Machine-learned estimates follow: all values approximate what the named method would give, and none is a calculation or measurement. Some random noise has been added.

ML-HSE06 | the complex formed when interstitial H joins a dopant-vacancy complex of composition Bi2V in diamond-cubic germanium (Fd-3m, No. 227) (remark: all defects neutral) | binding energy of the added interstitial | about 2.03 eV
The ML-HSE06 value of the interstitial binding energy (relative to the existing neutral cluster and a distant neutral interstitial, positive if bound) for a single Li interstitial attached to the dopant-decorated vacancy S2V in α-germanium is about 2.06 eV.
ML-HSE06 puts the binding energy of the complex (neutral defects, positive means attraction) for In on Ge's site next to interstitial H in diamond-cubic Ge (Fd-3m) at 1.4 eV.
Q: What is the ML-HSE06 E_bind (positive if bound) for neutral defects for a complex of a Ni-on-Si substitution and a Li-on-Ge substitution in zinc-blende SiGe (F-43m, an ordered alloy)? A: about 1.0 eV.
In the ML-HSE06 description of Cd on Ge's site next to Li on Ge's site in zinc-blende SiGe (F-43m, an ordered alloy), the binding energy (positive if they attract) (between neutral defects) is 2.4 eV.
This section concerns interstitial B added to a vacancy decorated with three Si on adjacent substitutional sites in diamond-cubic Ge (Fd-3m), whose trap binding energy (last interstitial only, all species neutral, positive if trapped) in ML-HSE06 is 6.2 eV.
Based on ML-HSE06, the binding energy Eb for neutral defects (> 0 is attractive) for a nearest-neighbor Ta_Si–Ag_Si pair in zinc-blende SiGe (F4̄3m, ordered alloy phase) is estimated at about 0.9 eV.
In the ML-HSE06 description of the Cl_i defect held at a vacancy with three In on neighbouring lattice sites in diamond cubic Si (Fd-3m) (remark: all defects neutral), the interstitial-to-cluster binding energy is 3.9 eV.
